Estimated by a model fitted to DFT

Q: What does ML-estimated r2SCAN+rVV10 give for TiAlN₂(001) (P4/mmm) [rock salt (100)] on top of Hf₂Si(101) (I4/mcm)?
A: The work per unit area to separate the interface into two free surfaces is 2.22 J/m2.